Rough figures, taken from calculations and perturbed at random

| Crystal | Symmetry | System | Theory | Remark | Result |
|---|---|---|---|---|---|
| HfZrO4 | Pc | nearest-neighbor pair of yttrium at a zirconium site and a nitrogen atom occupying an oxygen site, an ordered alloy | approximate HSE06 | - | transition level above valence band (0/-2) 2.4 eV |
| HfO2 | Pca21 | C_O-Zr_Hf complex | approximate HSE06 | C_O–Zr_Hf(+6) has rearranged away from the named sites; the host may rearrange around C_O–Zr_Hf(+6); C_O–Zr_Hf(+6) may not be converged; the host may rearrange around C_O–Zr_Hf(+4); C_O–Zr_Hf(+4) may not be converged | transition level above valence band (+6/+4) 2.58 eV |
| α-Al2O3 | - | C replacing an Al atom paired with a Cl atom occupying an O site | approximate HSE06 | a lower state of C_Al–Cl_O(+3) may be missing; C_Al–Cl_O can rearrange into a lower defect | transition level for +3/+2 relative to the VBM 0.49 eV |